These calculated values have been blurred a little, so none is exact

2H-tungsten diselenide, phosphorus-for-selenium substitution neighboring a nitrogen-for-selenium substitution by approximate HSE06 hybrid DFT => binding energy (positive if they attract) (N_Se(0) + P_Se(0) → N_Se–P_Se(0)) 0.24 eV
β-gallium oxide (space group C2/m), germanium-for-gallium substitution neighboring a beryllium-for-gallium substitution by approximate HSE06 hybrid DFT => transition level above valence band (+1/0) 0.75 eV
hafnon (hafnium silicate), vacancy on the silicon sublattice neighboring a phosphorus-for-silicon substitution by approximate HSE06 hybrid DFT (remark: P_Si–v_Si(-5) has rearranged away from the named sites; P_Si–v_Si(-5) may not be converged; P_Si–v_Si can rearrange into a lower defect; v_Si(-4) may not be converged; v_Si can rearrange into a lower defect) => binding energy (positive if they attract) (P_Si(-1) + v_Si(-4) → P_Si–v_Si(-5)) -0.97 eV
monoclinic zirconia, interstitial carbon (C_i) diffusion, net charge +4 by approximate r2SCAN meta-GGA => migration barrier (along [0 0 1]) 0.58 eV
silicon-I, antimony substitutional neighboring a carbon substitutional by approximate HSE06 hybrid DFT => binding energy (positive if they attract) (C_Si(0) + Sb_Si(+1) → C_Si–Sb_Si(+1)) 0.25 eV
wurtzite gallium nitride (space group P63mc), interstitial nitrogen neighboring a sulfur-for-nitrogen substitution by approximate HSE06 hybrid DFT (remark: S_N–N_i(+4) has rearranged away from the named sites; S_N–N_i(+4) may not be converged) => binding energy (positive if they attract) (S_N(+1) + N_i(+3) → S_N–N_i(+4)) -2.5 eV
w-aluminum nitride, interstitial nitrogen neighboring interstitial nitrogen by approximate HSE06 hybrid DFT => binding energy (positive if they attract) (between neutral defects) 1.91 eV
bixbyite scandium oxide, interstitial copper (Cu_i) diffusion, singly positive by approximate r2SCAN meta-GGA => migration barrier (in all three dimensions) 0.55 eV
quartz (silica) (space group P3221), sodium in an interstitial position neighboring a nitrogen-for-oxygen substitution by approximate HSE06 hybrid DFT (remark: the host may rearrange around N_O–Na_i(-2); some electrons of N_O–Na_i(-2) may be the host's own) => transition level above valence band (0/-2) 7.94 eV
sapphire (alumina), zinc-for-aluminum substitution neighboring a nitrogen-for-oxygen substitution by approximate HSE06 hybrid DFT => binding energy (positive if they attract) (N_O(0) + Zn_Al(-1) → N_O–Zn_Al(-1)) 0.79 eV
B1 magnesium oxide, vacancy on the magnesium sublattice neighboring a lithium-for-magnesium substitution by approximate HSE06 hybrid DFT => transition level above valence band (-1/-2) 1.02 eV
4H-silicon carbide, vacancy on the carbon sublattice neighboring a germanium-for-silicon substitution by approximate HSE06 hybrid DFT => transition level above valence band (+1/0) 1.75 eV